Learned estimates of DFT results for possibly hypothetical materials.

BeO(11-20)/RuP2(101) heterointerface by ML-r²SCAN+rVV10 with HSE06 band edges => valence offset (film less substrate) -3.7 eV
cubic zirconium(IV) nitride (I-43d), H interstitial by ML-r²SCAN with HSE06 band edges (remark: further charges may be stable) => transition level above valence band (+1/0) 1.6 eV